A fitted model's guesses:

compound & method & remark & mean bond distance [Å] \\
\hline
glassy Ge23Sb27Te50 & ML-r2SCAN+rVV10 & a learned potential made the glass & 2.81 \\
glassy Si67C33 (mass density 2.259 g cm⁻³) & ML-r2SCAN+rVV10 & a learned potential made the glass & 2.08 \\
glassy Ni72P11N17 & ML-r2SCAN & a learned potential made the glass & 2.40 \\
glassy Al0.77Mg0.23O1.007N0.252 & ML-r2SCAN+rVV10 & a learned potential made the glass & 1.88 \\